# A fitted model's guesses (not first-principles results)

[ML-hybrid DFT (HSE06)] CsNp(PO4)2 (P-3): estimated bandgap = 2.94 eV
[ML-DFT (r2SCAN)] Ba4GaBiPd2O12 (C2): effective mass of a hole (m*_h) = 5.2 mₑ
[ML-r2SCAN with HSE06 band edges] SrVO3/InGaP2(001) (remark: this method failed a lab check): Schottky barrier to the conduction band = 0.80 eV
[ML-r2SCAN+rVV10] glassy SiSrOx (Si:Sr = 97:3) (remark: a learned potential made the glass): formation energy per atom = -2.99 eV per atom
[ML-HSE06 with spin–orbit coupling] Zn0.1875Mg0.8125Se0.375Te0.625/InAlAs (In content 68.75%) heterostructure (substrate: AlSb(001)) (remark: this method failed a lab check): valence-band offset (Zn0.1875Mg0.8125Se0.375Te0.625 minus In0.6875Al0.3125As) = -0.82 eV
[ML-HSE06 with spin–orbit coupling] CdTe/CdSTe (Te content 62.5%) heterostructure (substrate: GaSb(110)) (remark: this method failed a lab check): valence-band offset (CdTe minus CdS0.375Te0.625) = 0.44 eV
[ML-r2SCAN+D3] glassy Si–As–Se (50 at.% Si, 42 at.% As and 8 at.% Se) (remark: a learned potential made the glass): formation energy per atom = -0.20 eV per atom
[ML-DFT (r2SCAN)] CuEr3Y3Ge2 (P-62m): elastic shear modulus = 38.8 GPa
[ML-DFT (r2SCAN)] Ga2Er3(100) surface (I4/mcm): surface energy = 1.32 J/m2
[ML-DFT (r2SCAN)] Ca2SbH (P4/nmm): electron band mass = 0.47 mₑ
[ML-r2SCAN+rVV10] ZrTl2Te3 (P2_1/m): mean κ_lat at 300 K with no phonon–isotope scattering (r2SCAN phonon BTE) = 0.62 W/(m·K)
[ML-r2SCAN with hybrid band edges] amorphous Tm0.7Al0.3O0.91N0.39/Ge gate stack (remark: a learned potential made the glass; this method failed a lab check; 4f levels left out): conduction-band offset ΔE_c (Tm0.7Al0.3O0.91N0.39 relative to Ge) = 2.18 eV
[an ML model of the study of adsorption in HSE06 (starting from r2SCAN's structures)] TlAsS3(021) surface (P2_1): energy of adsorption of CO from the Heyd–Scuseria–Ernzerhof (HSE06) functional = -0.08 eV
[ML-r2SCAN+rVV10] Td-MoTe2 contact to ML InSe: work of adhesion W_adh for rigid separation = 0.23 J/m2
[ML-r2SCAN+rVV10] Ag(111) on B-ended MgB2(0001) (aluminium diboride structure) (remark: this method failed a lab check): reversible work per unit area to separate the interface into two free surfaces = 2.74 J/m2
[an ML model of a dielectric-dependent hybrid with spin–orbit coupling] NaSbO3/CaZrO3 on PbSnO3(001) (remark: this method failed a lab check): conduction-band offset (CaZrO3 minus NaSbO3) = 3.47 eV